ML estimates for known or invented materials (not simulated directly)

Mg3BeS4 (I-42m), at 300 K by ML-r²SCAN => lattice thermal conductivity κL for 100 nm grains 11.6 W/(m K)
BaCd8S12Sr3 (I2_13, cubic), 300 K by ML-r²SCAN => lattice thermal conductivity κL for 100 nm grains 0.72 W/(m K)
CsNdTe2 (R-3m, rhombohedral), 300 K by ML-r2SCAN+rVV10 => lattice thermal conductivity κL for 100 nm grains 1.72 W/(m K)
Ba2Sb2Se6 (P2_1/c, monoclinic), 300 K by ML-r2SCAN+rVV10 => lattice thermal conductivity κL for 100 nm grains 0.53 W/(m K)
La2O3 (Fdd2), at 300 K by ML-r²SCAN => lattice thermal conductivity κL for 100 nm grains 2.21 W/(m K)
RbZn2(BO3)F2 (R32), at 300 K by ML-r²SCAN => lattice thermal conductivity κL for 100 nm grains 1.28 W/(m K)
NaRb3Te6Th2 (C2/m, monoclinic), 300 K by ML-r2SCAN+rVV10 => lattice thermal conductivity κL for 100 nm grains 0.87 W/(m K)
Ba3F2O4Si (Pnma, orthorhombic), 300 K by ML-r2SCAN+U => lattice thermal conductivity κL for 100 nm grains 0.88 W/(m K)
BeGeS4Sr (Ama2, orthorhombic), 300 K by ML-r2SCAN+rVV10 => lattice thermal conductivity κL for 100 nm grains 2.06 W/(m K)
Cl21F13Ga7Rb2 (C2/m, monoclinic), 300 K by ML-r²SCAN => lattice thermal conductivity κL for 100 nm grains 0.68 W/(m K)
Dy3O6S2Sn2Y (I4_122, tetragonal), 300 K by ML-r2SCAN+rVV10 => lattice thermal conductivity κL for 100 nm grains 1.92 W/(m K)
F6PbSr (R-3, rhombohedral), 300 K by ML-r2SCAN+U => lattice thermal conductivity κL for 100 nm grains 0.89 W/(m K)
GeMgTe2 (Pm, monoclinic), 300 K by ML-r2SCAN+rVV10 => lattice thermal conductivity κL for 100 nm grains 2.10 W/(m K)
Ba3MgO4 (Cmmm, orthorhombic), 300 K by ML-r²SCAN => lattice thermal conductivity κL for 100 nm grains 1.45 W/(m K)
As2BaMg2 (Fddd, orthorhombic), 300 K by ML-r2SCAN+rVV10 => lattice thermal conductivity κL for 100 nm grains 1.63 W/(m K)
Bi2BrO4Tb (P4/mmm, tetragonal), 300 K by ML-r²SCAN => lattice thermal conductivity κL for 100 nm grains 4.9 W/(m K)
P4SnZn2 (Pnma, orthorhombic), 300 K by ML-r²SCAN => lattice thermal conductivity κL for 100 nm grains 2.94 W/(m K)
CaLaPTe (R3m), at 300 K by ML-r2SCAN+rVV10 => lattice thermal conductivity κL for 100 nm grains 3.60 W/(m K)
O5Sr3Zn2 (Immm, orthorhombic), 300 K by ML-r2SCAN+U => lattice thermal conductivity κL for 100 nm grains 3.28 W/(m K)
Sr2SiSe4 (Pnma), at 300 K by ML-r2SCAN+rVV10 => lattice thermal conductivity κL for 100 nm grains 0.98 W/(m K)
Tb7ThTl7Te16 (R-3m), at 300 K by ML-r2SCAN+rVV10 => lattice thermal conductivity κL for 100 nm grains 0.56 W/(m K)
SrCaU2O8 (P2/m), at 300 K by ML-r²SCAN => lattice thermal conductivity κL for 100 nm grains 3.50 W/(m K)
GeLa2N4Zn (I-42m, tetragonal), 300 K by ML-r²SCAN => lattice thermal conductivity κL for 100 nm grains 3.16 W/(m K)
Ra2S3Sr (P-3m1, trigonal), 300 K by ML-r2SCAN+rVV10 => lattice thermal conductivity κL for 100 nm grains 2.34 W/(m K)
O2RbYb (R-3m, rhombohedral), 300 K by ML-r2SCAN+rVV10 => lattice thermal conductivity κL for 100 nm grains 7.1 W/(m K)
PtRb2Se2 (Immm, orthorhombic), 300 K by ML-r2SCAN+rVV10 => lattice thermal conductivity κL for 100 nm grains 2.08 W/(m K)
AsCoO5P (C2/c, monoclinic), 300 K by ML-r2SCAN+U => lattice thermal conductivity κL for 100 nm grains 3.11 W/(m K)
NO5V (Pnma, orthorhombic), 300 K by ML-r²SCAN => lattice thermal conductivity κL for 100 nm grains 2.37 W/(m K)
AcO6Ta3 (R-3, rhombohedral), 300 K by ML-r2SCAN+U => lattice thermal conductivity κL for 100 nm grains 5.1 W/(m K)
CaS6Sr5 (C2/m, monoclinic), 300 K by ML-r2SCAN+rVV10 => lattice thermal conductivity κL for 100 nm grains 4.28 W/(m K)
MgZnCe2O6 (R3), at 300 K by ML-r²SCAN => lattice thermal conductivity κL for 100 nm grains 2.48 W/(m K)
PS4Tm (P-1, triclinic), 300 K by ML-r2SCAN+rVV10 => lattice thermal conductivity κL for 100 nm grains 1.57 W/(m K)